Output of a DFT surrogate for real and hypothetical materials (not first-principles results).

| crystal | symmetry | case | method | remark | result |
|---|---|---|---|---|---|
| MoRu in contact with a-HfSiO₄ | - | - | ML-r2SCAN | a learned potential made the glass; this method failed a lab check | effective work function 4.3 eV |
| BaMn₃(CO₃)₄ | R32 | vanadium replacing manganese | ML-r2SCAN with HSE06 band edges | further charges may be stable | transition level above valence band (0/-1) 4.5 eV |
| Hf₄N | P3̄m1 | (011̄1) slab | ML-r2SCAN | - | surface energy 1.9 J/m2 |
| Ge₁₋ₓSnₓ (x = 0.03125)/GaAs interface grown on InP(001) | - | - | ML-HSE06+SOC | this method failed a lab check | hole barrier from the first layer into the second 0.5 eV |
| PtZnSi | F-43m | - | ML-r2SCAN | - | formation energy -0.5 eV/atom |
| monolayer WSi2N4 on Cu3Au(111) | - | - | ML-r2SCAN+rVV10 | - | unrelaxed work of separation 0.4 J/m² |
| Lu3MnCo4Si4 | P2/m | (10-1) surface | ML-RPBE | - | adsorption energy of O by RPBE -1.8 eV |
| YCuP₂S₆ | P2₁ | - | ML-r2SCAN+rVV10 | - | mean lattice thermal conductivity with one isotope of each element at 300 K by the Boltzmann equation in r2SCAN 1.7 W/(m K) |
| GaGe₂Sb | P3 | - | ML-r2SCAN+rVV10 | - | formation energy 0.0 eV/atom |
| VBe₃ | I4/mmm | (211) slab | ML-r2SCAN | - | surface energy 2.9 J/m2 |
| Cu₅O₄F | P2₁/m | - | ML-PBEsol | - | shear modulus 22 GPa |
| amorphous Hf55Sn36La9 oxide | - | - | ML-r2SCAN+rVV10 | a learned potential made the glass | Young's modulus 131 GPa |
| Mg₃CN₃ | P6₃/mmc | indium replacing magnesium (In_Mg), at the chemical potential limit most favorable to the defect | ML-r2SCAN with HSE06 band edges | further charges may be stable | formation energy with Fermi level in mid gap 1.6 eV |
| Mg₈CdN₆ | P6₃/mcm | (112̄0) slab | ML-r2SCAN | - | ionization energy 3.5 eV |
| LiCl(100)/PbZrO₃(001) interface | - | - | ML-r2SCAN+rVV10 with HSE06 band edges | - | valence offset (film less substrate) -1.0 eV |
| Ba₄As₂O | I4/mmm | - | ML-r2SCAN | - | static dielectric constant 50 |